Machine-learning estimates for possibly hypothetical materials

At the ML-r²SCAN and r²SCAN+rVV10 level, orthorhombic AgAlTeSe (I2$_1$2$_1$2$_1$) shows a refractive index of 2.6.
At the ML-r2SCAN meta-GGA level, tetragonal La$_3$Ge$_6$N$_{11}$ (P4bm) shows a refractive index of 2.4.
According to ML-HSE06 hybrid DFT, triclinic Se$_8$O$_{21}$ (P$\bar{1}$) has a refractive index of 1.8.
According to ML-r²SCAN+U and HSE06, FeGeBi2O5F3 (Amm2) has a refractive index of 2.1.
At the ML-HSE06 hybrid DFT level, trigonal Ca$_3$Nb$_4$ZnRu$_4$O$_{24}$ (P$\bar{3}$1c) shows a refractive index of 2.3.
At the ML-HSE06 hybrid DFT level, tetragonal BaRa$_4$Te$_5$ (I4/mmm) shows a refractive index of 2.3.
At the ML-r²SCANh, of the electrons alone, at long wavelengths level, cubic C$_{20}$H$_{28}$N$_6$O$_6$ (Fd$\bar{3}$m) shows a refractive index of 1.62.
According to ML-HSE06 hybrid DFT, monoclinic K$_3$Sr$_2$MgH$_{18}$N$_9$ (P2$_1$/c) has a refractive index of 1.61.
At the ML-HSE06 hybrid DFT level, tetragonal ErMg$_3$B$_2$AsO$_6$ (P4/nmm) shows a refractive index of 2.0.
At the ML-HSE06 hybrid DFT level, trigonal germanium ditelluride (P$\bar{3}$m1) shows a refractive index of 4.5.
At the ML-HSE06 hybrid DFT level, monoclinic Y$_5$Ru$_2$O$_{12}$ (C2/m) shows a refractive index of 2.2.
At the ML-r2SCAN meta-GGA level, hexagonal Sr$_4$Zn$_3$F$_{14}$ (P$\bar{6}$2m) shows a refractive index of 1.52.
At the ML-r²SCAN+U and HSE06 level, Sc5Rh2O12 (Pmn21) shows a refractive index of 2.7.
At the ML-r²SCAN and HSE06 level, Y2CuSc4O10 (P21/c) shows a refractive index of 2.0.
At the ML-r²SCAN, of the electrons alone, at long wavelengths level, La2SrO4 (P42/ncm) shows a refractive index of 2.0.
At the ML-HSE06 hybrid DFT level, monoclinic Cu$_2$NiPdO$_5$ (C2/m) shows a refractive index of 2.6.
According to ML-HSE06 hybrid DFT, orthorhombic Ag$_2$CdSnSe$_2$S$_2$ (Fmm2) has a refractive index of 2.6.
According to ML-HSEsol, of the electrons alone, at long wavelengths, monoclinic CdCuS$_4$ (P2$_1$/c) has a refractive index of 2.6.
At the ML-r²SCAN, of the electrons alone, at long wavelengths level, NaYMgWN4 (Pc) shows a refractive index of 2.2.
At the ML-HSE06 hybrid DFT level, C6H10O (C2) shows a refractive index of 1.55.
At the ML-HSE06 hybrid DFT level, orthorhombic GeIn$_2$Se$_4$F$_2$ (Pnma) shows a refractive index of 2.3.
At the ML-r²SCAN+U and HSE06 level, monoclinic Sr$_2$MnV$_3$O$_{10}$ (C2/c) shows a refractive index of 1.9.
At the ML-r2SCAN meta-GGA level, DyHfO3Cl (Pa-3) shows a refractive index of 2.0.
According to ML-HSE06, on the structure from r²SCAN+U, of the electrons alone, at long wavelengths, rhombohedral NaY$_3$FeOs$_3$O$_{14}$ (R$\bar{3}$m) has a refractive index of 2.6.